# Values estimated by a neural network for real and hypothetical materials (not first-principles results)

Pt3Zr on amorphous HfSiO4 was studied in ML-r2SCAN (remark: a learned potential made the glass), where its ideal work of separation with unrelaxed surfaces equals 1.28 J m⁻². largely disordered GaRu on amorphous HfO2 with 7 O/nm² between them was studied in ML-r2SCAN (remark: a learned potential made the glass), where its ideal work of separation with unrelaxed surfaces equals 2.69 J m⁻². Within ML-r2SCAN, the interface between crystalline Mo₃HfC₄ and a-Al₂O₃, interfacial oxygen 7 nm⁻² (remark: a learned potential made the glass) is found to have an ideal work of separation with unrelaxed surfaces of 1.97 J m⁻². Within ML-r2SCAN, Pt3Sr on amorphous SiO2 (remark: a learned potential made the glass) is found to have an ideal work of separation with unrelaxed surfaces of 1.25 J m⁻². crystalline Hf3Nb on amorphous Al2O3 was studied in ML-r2SCAN (remark: a learned potential made the glass), where its ideal work of separation with unrelaxed surfaces equals 4.08 J m⁻². Within ML-r2SCAN, the interface between crystalline Au₃Zn and a-ZrO₂, interfacial oxygen 4.5 nm⁻² (remark: a learned potential made the glass) is found to have an ideal work of separation with unrelaxed surfaces of 3.05 J m⁻². the interface between Nb₃Ti and a-HfO₂, interfacial oxygen 7 nm⁻² was studied in ML-r2SCAN (remark: a learned potential made the glass), where its ideal work of separation with unrelaxed surfaces equals 3.10 J m⁻². Within ML-r2SCAN, the interface between crystalline IrNi and a-Al₂O₃ (remark: a learned potential made the glass) is found to have an ideal work of separation with unrelaxed surfaces of 1.35 J m⁻². Within ML-r2SCAN, crystalline NbTaN2 on amorphous Al2O3 with 7 O/nm² between them (remark: a learned potential made the glass) is found to have an ideal work of separation with unrelaxed surfaces of 3.68 J m⁻². Within ML-r2SCAN, the interface between Nb₃Zr and a-Al₂O₃ (remark: a learned potential made the glass) is found to have an ideal work of separation with unrelaxed surfaces of 3.13 J m⁻². the interface between Zn₃Sn and a-ZrO₂ was studied in ML-r2SCAN (remark: a learned potential made the glass), where its ideal work of separation with unrelaxed surfaces equals 0.64 J m⁻². Within ML-r2SCAN, AlGa on amorphous HfSiO4 with 7 O/nm² between them (remark: a learned potential made the glass) is found to have an ideal work of separation with unrelaxed surfaces of 2.38 J m⁻². the interface between crystalline La and a-ZrO₂ was studied in ML-r2SCAN (remark: a learned potential made the glass), where its ideal work of separation with unrelaxed surfaces equals 4.03 J m⁻². crystalline Pt3TiC4 on amorphous Al2O3 was studied in ML-r2SCAN (remark: a learned potential made the glass), where its ideal work of separation with unrelaxed surfaces equals 1.52 J m⁻². the interface between Sb₃Sr and a-Al₂O₃ was studied in ML-r2SCAN (remark: a learned potential made the glass), where its ideal work of separation with unrelaxed surfaces equals 1.05 J m⁻². the interface between Cr₃Ti and a-SiO₂ was studied in ML-r2SCAN (remark: a learned potential made the glass), where its ideal work of separation with unrelaxed surfaces equals 2.38 J m⁻². the interface between crystalline W₃YC₄ and a-HfO₂, interfacial oxygen 4.5 nm⁻² was studied in ML-r2SCAN (remark: a learned potential made the glass), where its ideal work of separation with unrelaxed surfaces equals 3.16 J m⁻². Within ML-r2SCAN, the interface between Al₃Be and a-ZrO₂ (remark: a learned potential made the glass) is found to have an ideal work of separation with unrelaxed surfaces of 2.31 J m⁻². Within ML-r2SCAN, the interface between crystalline Au₃Al and a-Al₂O₃ (remark: a learned potential made the glass) is found to have an ideal work of separation with unrelaxed surfaces of 1.30 J m⁻². the interface between largely disordered Lu₃Nb and a-HfO₂, interfacial oxygen 4.5 nm⁻² was studied in ML-r2SCAN (remark: a learned potential made the glass), where its ideal work of separation with unrelaxed surfaces equals 4.29 J m⁻². Within ML-r2SCAN, crystalline Os3Al on amorphous HfSiO4 (remark: a learned potential made the glass) is found to have an ideal work of separation with unrelaxed surfaces of 1.28 J m⁻². Within ML-r2SCAN, the interface between crystalline Mo₃TiN₄ and a-Al₂O₃ (remark: a learned potential made the glass) is found to have an ideal work of separation with unrelaxed surfaces of 1.44 J m⁻². the interface between Sn₃Pt and a-SiO₂ was studied in ML-r2SCAN (remark: a learned potential made the glass), where its ideal work of separation with unrelaxed surfaces equals 0.04 J m⁻². Within ML-r2SCAN, Co3Ti on amorphous ZrO2 (remark: a learned potential made the glass) is found to have an ideal work of separation with unrelaxed surfaces of 2.97 J m⁻².